According to ML-r²SCAN on a learned potential's paths, nickel hopping between interstitial positions in Ni2ScTi [Fm-3m] (path: the easiest) has a migration energy ΔEm of 0.21 eV. According to ML-HSE, a (101)-oriented surface of ordered FeAs1.5P0.5 [Pm] (from the bulk band edges) has an IP of 5.37 eV. At the ML-r²SCAN+rVV10 with HSE06 band edges level, the ZrSi2-type HfGe2(010)/ferroelectric orthorhombic ZrO2(100) interface (remark: this method failed a lab check) shows an n-type SBH of 1.05 eV. According to ML-r²SCAN+rVV10, a (101)-oriented surface of CaLaBi [I4/mmm] has a work function φ of 2.71 eV.